Machine-learning estimates, not calculations

At the surrogate r2SCAN+rVV10 level, cubic LaRu2(111) grown on cubic Co2MnGa(100) shows a work of separation of 3.31 J/m². According to surrogate r2SCAN+rVV10, F-43m GaAs(110) on F-43m CdS(100) has a work of separation of 1.05 J/m². At the surrogate r2SCAN+rVV10 level, cubic TiIr3(111) grown on hexagonal Tm(0001) shows a work of separation of 4.39 J/m². According to surrogate r2SCAN+rVV10, Pbam Ru5Si3(100) on P-1 Mg2V2O7(001) (remark: this method failed a lab check: work of separation) has a work of separation of 1.31 J/m².